Rough figures, taken from calculations and perturbed at random

## corundum (Al2O3), Hf–F complex (HfAl–FO)
approximate HSE06 hybrid DFT results
E(-/2-) - E_VBM: 7.26 eV

## monoclinic ZrO2 (P21/c), C on O's site next to Hf on Zr's site
approximate HSE06 hybrid DFT results
E(4+/3+) - E_VBM: 2.73 eV

## zinc-blende GaSb (F-43m), vacancy of Ga next to a vacancy of Sb
approximate HSE06 hybrid DFT results
E(0/2-) - E_VBM: 0.34 eV

## alpha-quartz GeO2 (P3121), Y on Ge's site next to a vacancy of O
approximate HSE06 hybrid DFT results
remark: the host may rearrange around Y_Ge–v_O(-1)
E(+/-) - E_VBM: 3.65 eV

## zinc-blende SiGe, vacancy–Sn complex (VGe–SnGe), an ordered alloy
approximate HSE06 hybrid DFT results
remark: Sn_Ge–v_Ge(-1) can rearrange into a lower defect; Sn_Ge–v_Ge(-2) can rearrange into a lower defect
E(-/2-) - E_VBM: 1.14 eV

## diamond (C), Mg–Be complex (MgC–BeC)
approximate HSE06 hybrid DFT results
E(-/2-) - E_VBM: 3.56 eV

## wurtzite AlN (P63mc), Sc on Al's site next to a vacancy of N
approximate HSE06 hybrid DFT results
E(0/-) - E_VBM: 4.46 eV

## cubic GaAs, Li–Cu complex (Li_i–Cu_Ga)
approximate HSE06 hybrid DFT results
E(0/-) - E_VBM: 0.32 eV

## HfO2 (Pca21), N on O's site next to Sc on Hf's site
approximate HSE06 hybrid DFT results
remark: the host may rearrange around N_O–Sc_Hf(+4); N_O–Sc_Hf(+4) may not be converged
E(4+/3+) - E_VBM: 1.26 eV

## wurtzite BeO, H–vacancy complex (H_i–V_Be)
approximate HSE06 hybrid DFT results
E(+/0) - E_VBM: 0.77 eV

## zinc-blende BN, S–C complex (SN–CB)
approximate HSE06 hybrid DFT results
remark: C_B–S_N(0) can rearrange into a lower defect; C_B–S_N(-2) can rearrange into a lower defect; C_B–S_N(-2) has rearranged away from the named sites; C_B–S_N can rearrange into a lower defect
E(0/2-) - E_VBM: 5.75 eV

## Si2N2O (Cmc21), P on Si's site next to interstitial H
approximate HSE06 hybrid DFT results
E(0/2-) - E_VBM: 4.97 eV

## 2H-WSe2, selenium divacancy (VSe–VSe)
approximate HSE06 hybrid DFT results
E(0/-) - E_VBM: 1.46 eV

## B1 MgO, Na–B complex (NaMg–BMg)
approximate HSE06 hybrid DFT results
E(+/0) - E_VBM: 0.49 eV

## HfZrO4 (#7), F–F complex (FO–FO), an ordered alloy
approximate HSE06 hybrid DFT results
E(2+/2-) - E_VBM: 4.82 eV

## cubic Y2O3 (#206), Ge–Al complex (GeY–AlY)
approximate HSE06 hybrid DFT results
remark: the host may rearrange around Al_Y–Ge_Y(+3)
E(3+/2+) - E_VBM: 0.62 eV